Estimated by a model fitted to DFT

film of trigonal silicon ditelluride (011̄1) on ε-GaSe (0001)
functional: surrogate r2SCAN+rVV10
remark: this method failed a lab check: work of separation
work of separation W_sep: 0.2 J m-2

film of trigonal silicon ditelluride (011̄1) on L12 VIr₃ (100)
functional: surrogate r2SCAN+rVV10
work of separation W_sep: 3.6 J m-2

Pbcn Rh2O3(001) on Fm-3m LiCl(100)
functional: surrogate r2SCAN+rVV10
work of separation W_sep: 0.8 J m-2

film of cubic HfRu (100) on monoclinic Ta₂Te₃ (201̄)
functional: surrogate r2SCAN+rVV10
work of separation W_sep: 2 J m-2

film of fcc rhodium (111) on chalcopyrite CaGeN₂ (101)
functional: surrogate r2SCAN+rVV10
remark: this method failed a lab check: work of separation
work of separation W_sep: 2.5 J m-2

I41/amd CaCrO4(100) on P-3m1 ThCu2P2(10-11)
functional: surrogate r2SCAN+rVV10
work of separation W_sep: 0.8 J m-2

film of orthorhombic rhodium(III) sulfide (100) on orthorhombic strontium hydride (001)
functional: surrogate r2SCAN+rVV10
work of separation W_sep: 1.2 J m-2

film of orthorhombic platinum silicide (100) on cubic dititanium carbide (111)
functional: surrogate r2SCAN+rVV10
work of separation W_sep: 4.5 J m-2

film of cubic zinc diselenide (110) on trigonal titanium disulfide (0001)
functional: surrogate r2SCAN+rVV10
work of separation W_sep: 0.3 J m-2

I4/mmm TiAl3(001) on Pnnm PtGe2(010)
functional: surrogate r2SCAN+rVV10
work of separation W_sep: 2.9 J m-2

R-3m Ti5Al2C3(0001) on Pnma PtSi(101)
functional: surrogate r2SCAN+rVV10
work of separation W_sep: 4.4 J m-2

film of hexagonal hafnium diboride (101̄1) on cubic calcium telluride (100)
functional: surrogate r2SCAN+rVV10
remark: this method failed a lab check: work of separation
work of separation W_sep: 1.4 J m-2

Pm-3m HfRu(110) on Pm-3m YPt3(100)
functional: surrogate r2SCAN+rVV10
work of separation W_sep: 5 J m-2

film of tetragonal molybdenum disilicide (001) on tetragonal barium titanate (100)
functional: surrogate r2SCAN+rVV10
remark: this method failed a lab check: work of separation
work of separation W_sep: 1.7 J m-2

Pm-3n V3Sn(100) on Pbcn Mo2C(111)
functional: surrogate r2SCAN+rVV10
work of separation W_sep: 4.6 J m-2

P-3m1 BaMg2Bi2(10-11) on I4/mmm Cs2HgO2(110)
functional: surrogate r2SCAN+rVV10
work of separation W_sep: 0.7 J m-2